Neural-network predictions for real and hypothetical materials (not simulated directly).

Formula & Functional & Remark & Band offset CBM(second layer) − CBM(first layer) [eV] \\
\hline
Al$_{x}$Ga$_{1-x}$As (x = 0.4375)/In$_{0.125}$Al$_{0.75}$Ga$_{0.125}$As$_{0.625}$P$_{0.375}$ interface, strained to GaAs (001) & ML-HSE06 with spin–orbit coupling & this method failed a lab check & -0.3 \\
In0.125Ga0.875P/AlAs0.3125P0.6875 on GaP(110) & ML-HSE06 with spin–orbit coupling & this method failed a lab check & -0.5 \\
Al$_{0.5}$Ga$_{0.5}$As$_{0.8125}$Sb$_{0.1875}$/AlAs$_{1-x}$P$_{x}$ (x = 0.6875) interface, strained to In$_{0.5}$Ga$_{0.5}$P (001) & ML-HSE06 with spin–orbit coupling & this method failed a lab check & -0.5 \\
In$_{0.3125}$Al$_{0.6875}$As$_{0.1875}$P$_{0.8125}$/Al$_{x}$Ga$_{1-x}$As (x = 0.75) interface, strained to GaAs$_{0.75}$P$_{0.25}$ (110) & ML-HSE06 with spin–orbit coupling & this method failed a lab check & 0.1 \\
GaAs/ZnS$_{1-x}$Te$_{x}$ (x = 0.3125) interface, strained to InAs (001) & ML-HSE06 with spin–orbit coupling & this method failed a lab check & 0.5 \\
InP/In$_{x}$Ga$_{1-x}$As (x = 0.5625) interface, strained to InSb (001) & ML-HSE06 with spin–orbit coupling & this method failed a lab check & -0.4 \\
Mg$_{x}$Zn$_{1-x}$O (x = 0.1875)/Mg$_{0.25}$Cd$_{0.25}$Zn$_{0.5}$O interface, strained to ZnO (0001) & ML-HSE06 with spin–orbit coupling & this method failed a lab check & -0.5 \\
In$_{0.25}$Al$_{0.125}$Ga$_{0.625}$As/In$_{x}$Ga$_{1-x}$P (x = 0.9375) interface, strained to GaAs (110) & ML-HSE06 with spin–orbit coupling & this method failed a lab check & 0.0 \\
Hg$_{x}$Mg$_{1-x}$Te (x = 0.3125)/Cd$_{x}$Mg$_{1-x}$Te (x = 0.75) interface, strained to MgSe$_{0.1875}$Te$_{0.8125}$ (110) & ML-HSE06 with spin–orbit coupling & this method failed a lab check & 0.2 \\
InAs/In$_{0.75}$Al$_{0.25}$As$_{0.625}$P$_{0.375}$ interface, strained to GaAs (001) & ML-HSE06 with spin–orbit coupling & this method failed a lab check & 0.6 \\
In$_{0.3125}$Ga$_{0.6875}$As$_{0.875}$Sb$_{0.125}$/AlAs interface, strained to GaAs (001) & ML-HSE06 with spin–orbit coupling & this method failed a lab check & 0.4 \\
InAs$_{1-x}$P$_{x}$ (x = 0.5625)/In$_{x}$Al$_{1-x}$As (x = 0.5) interface, strained to InAs$_{0.375}$P$_{0.625}$ (001) & ML-HSE06 with spin–orbit coupling & this method failed a lab check & 0.4 \\
AlAs$_{1-x}$Sb$_{x}$ (x = 0.4375)/In$_{x}$Ga$_{1-x}$As (x = 0.4375) interface, strained to GaP$_{0.875}$Sb$_{0.125}$ (001) & ML-HSE06 with spin–orbit coupling & this method failed a lab check & -0.1 \\
Si$_{1-x}$Ge$_{x}$ (x = 0.84375)/Si$_{1-x}$Ge$_{x}$ (x = 0.3125) interface, strained to Si$_{0.75}$Ge$_{0.25}$ (001) & ML-HSE06 with spin–orbit coupling & this method failed a lab check & -0.2 \\
GaAs$_{1-x}$Sb$_{x}$ (x = 0.0625)/AlAs$_{1-x}$P$_{x}$ (x = 0.875) interface, strained to Ge (110) & ML-HSE06 with spin–orbit coupling & this method failed a lab check & -0.1 \\
In$_{x}$Ga$_{1-x}$P (x = 0.0625)/In$_{0.4375}$Al$_{0.5625}$As$_{0.1875}$P$_{0.8125}$ interface, strained to GaAs (001) & ML-HSE06 with spin–orbit coupling & this method failed a lab check & 0.1 \\